Estimated by a model fitted to DFT

Task: estimate the ML-HSE06 result for As on O's site next to Ti on Zn's site in wurtzite ZnO (space group P63mc).
Answer: binding energy (positive if they attract) (Fermi level at mid-gap) 1.27 eV

Task: estimate the estimated HSE06 result for Ge-site Ta complexed with O-site C in tetragonal GeO2.
Answer: binding energy (positive if they attract) (C_O(+2) + Ta_Ge(+1) → C_O–Ta_Ge(+3)) -0.58 eV

Q: What does ML-predicted HSE06 give for Fe on Ga's site next to W on Ga's site in wurtzite GaN (space group P63mc)?
A: The binding energy (positive if they attract) (Fermi level at the conduction band's bottom) is 0.45 eV.

Task: estimate the estimated HSE06 result for Mn on Al's site next to O on N's site in wurtzite AlN (space group P63mc).
Answer: binding energy (positive if they attract) (Mn_Al(-1) + O_N(+1) → Mn_Al–O_N(0)) 1.11 eV

Task: estimate the ML-predicted HSE06 result for the H interstitial complexed with the Cr interstitial in theta-Al2O3 (space group C2/m, monoclinic).
Answer: binding energy (positive if they attract) (between neutral defects) 2.96 eV

Task: estimate the surrogate HSE06 result for the Be interstitial complexed with O-site C in monoclinic HfO2.
Answer: binding energy (positive if they attract) (between neutral defects) 5.33 eV

Task: estimate the surrogate HSE06 result for Ge on Zr's site next to N on O's site in HfZrO4 (space group Pc) (an ordered alloy).
Answer: binding energy (positive if they attract) (between neutral defects) 0.63 eV

Q: What does ML-estimated HSE06 give for the Ni interstitial complexed with Zn at a substitutional site in Ge?
A: The binding energy (positive if they attract) (between neutral defects) is 0.74 eV.

Task: estimate the ML-predicted HSE06 result for the Ni interstitial complexed with In-site Na in CuAu-type InGaAs2 (compositionally ordered alloy).
Answer: binding energy (positive if they attract) (between neutral defects) 1.64 eV

Q: What does ML-HSE06 give for the N interstitial complexed with Hf-site Sr in hafnon (HfSiO4)?
A: The binding energy (positive if they attract) (between neutral defects) is 4.69 eV.

Q: What does ML-HSE06 give for the Mn interstitial complexed with F-site C in fluorite CaF2?
A: The binding energy (positive if they attract) (C_F(0) + Mn_i(+1) → C_F–Mn_i(+1)) is 2.74 eV.

Task: estimate the ML-estimated HSE06 result for the Cr interstitial complexed with Pt at a substitutional site in Si.
Answer: binding energy (positive if they attract) (Fermi level at the conduction band's bottom) 1.32 eV